Machine-learning estimates for materials that may not exist (not calculations)

orthorhombic Dy₂SiO₅ (No. 36), antisite Dy on the Si sublattice by ML-HSE06 (remark: further charges may be stable; 4f levels left out) -> ε(+/0) − Ev 0.51 eV
cubic HfU₂O₈ (No. 198), O monovacancy by ML-HSE06 (remark: further charges may be stable) -> ε(+/0) − Ev 3.57 eV
Sr2HfO4 (I4/mmm), interstitial O by ML-HSE06 (remark: further charges may be stable) -> ε(+/0) − Ev 0.56 eV
orthorhombic Nb₂Pd₃Se₈ (No. 55), Pd self-interstitial by ML-r2SCAN with HSE06 band edges (remark: further charges may be stable) -> ε(+/0) − Ev 0.41 eV
monoclinic La₃BiO₃ (No. 12), antisite Bi on the La sublattice by ML-HSE06 (remark: further charges may be stable) -> ε(+/0) − Ev 0.01 eV
tetragonal AgNaCdTiTe₄ (No. 82), antisite Cd on the Ag sublattice by ML-HSE06 (remark: further charges may be stable) -> ε(+/0) − Ev 1.28 eV
tetragonal KTcO₄ (No. 88), substitutional vanadium on the Tc site by ML-DD-RSH-CAM (remark: further charges may be stable) -> ε(+/0) − Ev 3.83 eV
triclinic Na₂ZnSnSeS₃ (No. 1), substitutional Mg on the Na site by ML-HSE06 (remark: further charges may be stable) -> ε(+/0) − Ev 2.49 eV
trigonal TiS₂ (No. 164), interstitial H atom by ML-HSE06 (remark: further charges may be stable) -> ε(+/0) − Ev 0.62 eV
tetragonal Ga₅AgSe₄S₄ (No. 111), Ga self-interstitial by ML-HSE06 (remark: further charges may be stable) -> ε(+/0) − Ev 1.76 eV
rhombohedral Rb₂Rh(IO₃)₆ (No. 148), substitutional Se on the I site by ML-DD-RSH-CAM (remark: further charges may be stable) -> ε(+/0) − Ev 1.53 eV
Cd3BeS4 (P-43m), In on Cd's site by ML-HSE06 (remark: further charges may be stable) -> ε(+/0) − Ev 2.73 eV